Rough figures, taken from calculations and perturbed at random.

The predicted VBO (BN − Bi2Se3) for P63/mmc BN(0001) on R-3m Bi2Se3(0001), using approximate r²SCAN+rVV10 with HSE06 band edges, is -0.95 eV.
The approximate r²SCAN+rVV10 with HSE06 band edges functional places the VBO (AgBr − TlBiS2) for an AgBr (111) [Fm-3m]/TlBiS2 (0001) [R-3m] heterostructure at -1.1 eV.
Applied to a HfO2 (110) [Pca2_1]/Cs2ZrCl6 (110) [Fm-3m] heterostructure, approximate r²SCAN+rVV10 with HSE06 band edges gives the VBO (HfO2 − Cs2ZrCl6) as about 0.53 eV.
For a RbF (100) [Fm-3m]/MgH2 (100) [P4_2/mnm] heterostructure, approximate r²SCAN+rVV10 with HSE06 band edges gives the VBO (RbF − MgH2) as about -3.39 eV.
With the approximate r²SCAN+rVV10 with HSE06 band edges functional, the VBO (HfSiO4 − InP) for a HfSiO4 (100) [I4_1/amd]/InP (110) [F-43m] heterostructure works out to -3.59 eV.
Evaluating the VBO (CuAlSe2 − MoS2) for I-42d CuAlSe2(101) on P63/mmc MoS2(0001) with approximate r²SCAN+rVV10 with HSE06 band edges gives -0.03 eV.
For a Ba2In2O5 (100) [Ima2]/LiBr (100) [Fm-3m] heterostructure, approximate r²SCAN+rVV10 with HSE06 band edges gives the VBO (Ba2In2O5 − LiBr) as 1.75 eV.
